{"formula": "amorphous Ge62Se22Nb13Sb3", "xc": "ML-r²SCAN+rVV10", "remark": "a learned potential made the glass", "energy of formation [eV atom⁻¹]": -0.05}
{"formula": "amorphous WO3-TeO2-PbO (molar ratio 45:30:25)", "xc": "ML-r²SCAN+rVV10", "remark": "a learned potential made the glass", "energy of formation [eV atom⁻¹]": -1.85}
{"formula": "amorphous Fe89Si7La4", "xc": "ML-r²SCAN", "remark": "a learned potential made the glass", "energy of formation [eV atom⁻¹]": 0.07}
{"formula": "amorphous Si0.77Sr0.23O1.18N0.39", "xc": "ML-r²SCAN+rVV10", "remark": "a learned potential made the glass", "energy of formation [eV atom⁻¹]": -2.56}
{"formula": "amorphous Ti40B23Li24Al13 oxide", "xc": "ML-r²SCAN+rVV10", "remark": "a learned potential made the glass", "energy of formation [eV atom⁻¹]": -2.97}
{"formula": "amorphous Zr0.51Al0.32Ti0.17O0.74N0.74", "xc": "ML-r²SCAN+rVV10", "remark": "a learned potential made the glass", "energy of formation [eV atom⁻¹]": -2.47}
{"formula": "amorphous Sb73W23Zn4 oxide", "xc": "ML-r²SCAN+rVV10", "remark": "a learned potential made the glass", "energy of formation [eV atom⁻¹]": -1.61}
{"formula": "Ta45Ti43Ni12 glass", "xc": "ML-r²SCAN", "remark": "a learned potential made the glass", "energy of formation [eV atom⁻¹]": 0.06}
{"formula": "amorphous Te41Se40Si19", "xc": "ML-r²SCAN+rVV10", "remark": "a learned potential made the glass", "energy of formation [eV atom⁻¹]": -0.13}
{"formula": "amorphous As38Ge30Te32", "xc": "ML-r²SCAN+rVV10", "remark": "a learned potential made the glass", "energy of formation [eV atom⁻¹]": 0.09}
{"formula": "amorphous Sn0.87In0.13O1.935", "xc": "ML-r²SCAN+rVV10", "remark": "a learned potential made the glass", "energy of formation [eV atom⁻¹]": -1.74}
{"formula": "amorphous Ga2O3-ZrO2 (molar ratio 65.3:34.7)", "xc": "ML-r²SCAN+rVV10", "remark": "a learned potential made the glass", "energy of formation [eV atom⁻¹]": -2.38}